Cd3 F12 Na1 Rb4 (space group Im-3m, cubic) by ML-r²SCAN -> reflectivity (450 nm) 5.4 %
VRh4ZnAl2 (space group P4/mmm) by ML-r²SCAN -> reflectivity (450 nm) 54.4 %
Bi1 Hf9 Pd1 Sb2 (space group Cmmm, orthorhombic) by ML-r²SCAN -> reflectivity (450 nm) 47.6 %
Pd1 S6 Ta2 (space group Pccm, orthorhombic) by ML-r2SCAN+rVV10 -> reflectivity (450 nm) 34.3 %
Ba3 Pb2 Sb4 (space group C2/m, monoclinic) by ML-r2SCAN+rVV10 -> reflectivity (450 nm) 46.8 %
DyAuIn4 (space group Cmcm) by ML-r²SCAN -> reflectivity (450 nm) 67.6 %
Al3 Ga1 In2 Y3 (space group I4/mmm, tetragonal) by ML-r²SCAN -> reflectivity (450 nm) 57.6 %
Al2 La4 P1 S5 Y6 (space group P-1, triclinic) by ML-r2SCAN+rVV10 -> reflectivity (450 nm) 34.6 %
Ag2 La1 (space group P6/mmm, hexagonal) by ML-r²SCAN -> reflectivity (450 nm) 46.7 %
Fe27 Ga2 V1 (space group P1, triclinic) by ML-r²SCAN -> reflectivity (450 nm) 53.0 %
Rh2 Si1 Sn1 (space group P21/c, monoclinic) by ML-r²SCAN -> reflectivity (450 nm) 46.3 %
LaTiZnGa (space group F-43m) by ML-r²SCAN -> reflectivity (450 nm) 54.2 %